About these data: all values are estimated by a machine-learned model of the named method and are neither calculated nor measured. Some random noise has been added.

System: the nearest-neighbour configuration of one Hf atom in an interstitial position and the Cu interstitial in rutile GeO2; functional: ML-predicted HSE06; pairing energy (isolated neutral defects minus neutral pair, positive if bound): -0.3 eV.
ML-predicted r2SCAN relaxed separation work (lower of the values for leaving the impurity on the film or on the substrate) for W(110) on Hf-ended aluminium diboride-type HfB2(0001) with N at an areal density of 7.1 nm^-2 between them (remark: not checked against measurements): about 4.3 J/m2.
In this work, the binding energy (cost of moving the two defects far apart, all species neutral) for Ba substituting for Ge as a nearest neighbour of an interstitial H atom in Ge at the ML-predicted HSE06 level is 2.3 eV.
The short answer is that the ML-predicted HSE06 pair binding strength (energy by which the neutral pair lies below its separate neutral constituents) for Ag at an interstitial site and one Hf atom in an interstitial position in adjacent positions in the monoclinic HfO2 lattice is -0.2 eV.
Note on a pair of adjacent defects in rhombohedral LaAlO3 comprising the La monovacancy and Bi substituting for Al (remark: all defects neutral): binding energy with ML-predicted HSE06 is 5.4 eV.
The value we adopt for the ML-predicted r2SCAN segregation energy per atom (most stable interface position minus a position inside the semiconductor) of one Zn atom in an interstitial position placed at the amorphous Zr0.6Tm0.4O1.54N0.17-on-Si(001) interface (remark: an idealized interface; a learned potential made the glass) is -4.6 eV.
The ML-predicted HSE06 prediction for the binding energy (separated minus paired, all defects neutral) of the 1NN complex of a single Zr atom replacing Ge with the O_Si substitutional defect in SiGe, ordered as zinc blende (the real alloy is random) is about 3.10 eV.
For a substitutional Be atom at the interface that Ge(111) forms with Lu3Si5 (remark: an idealized interface), the segregation energy (minimum dopant energy over interface sites minus its energy within the semiconductor) expected from ML-predicted r2SCAN is -1.3 eV.
Property: interstitial-to-cluster binding energy; system: an interstitial Zn atom held at a complex of one vacancy and one B on adjoining lattice sites in silicon (remark: all defects neutral); ML-predicted HSE06 value: 4.91 eV.
In ML-predicted HSE06, the defect-pair binding energy associated with one Mn atom in place of a host Ge atom immediately neighbouring one vanadium atom in place of a host Ge atom in SiGe, ordered as zinc blende (the real alloy is random) (remark: all defects neutral) is about 1.0 eV.
Entry for Pt at an interstitial site paired with substitutional B on the Si site at nearest-neighbour distance in β-Si3N4: ML-predicted HSE06 binding energy (cost of moving the two defects far apart, all species neutral) = 4.37 eV.
Within the ML-predicted HSE06 approximation, the pair dissociation energy (energy needed to split the neutral pair into isolated neutral defects) for the nearest-neighbour configuration of the Br-on-O substitution and a single Bi atom replacing O in β-Ga2O3 takes the value -0.01 eV.
Within the ML-predicted HSE06 approximation, the interstitial detachment energy (cost of moving the added interstitial far from the cluster, all species neutral) for one Zn atom in an interstitial position held at a monovacancy with three B substituted in its first shell in Ge takes the value 4.39 eV.
Our ML-predicted r2SCAN estimate of the film-substrate work of separation (including relaxation, with the impurity remaining on the surface where it is more stable) for the Al3Sc(111)/WSi-ended W5Si3-type W5Si3(110) interface after the addition of P at 0.75 monolayer coverage (remark: not checked against measurements) is 1.47 J/m2.
The relaxed work of separation (impurity left on the energetically preferred surface) for the Sr(001)/rock salt-type TiC(001) stack with 2.7e14 atoms/cm² of S between the layers (remark: not checked against measurements), according to ML-predicted r2SCAN, is about 0.5 J/m2.
In ML-predicted HSE06, the complex binding energy (sum of the two neutral formation energies minus that of the neutral pair) associated with a pair of adjacent defects in silicon comprising Al on the Si sublattice and the Ni interstitial is about 1.6 eV.
In this work, the relaxed work of separation (impurity left on the energetically preferred surface) for rutile-type GeO2(110) coated with CuPd(110), with 0.88 ML of H at the boundary (remark: not checked against measurements) at the ML-predicted r2SCAN level is 0.7 J/m².
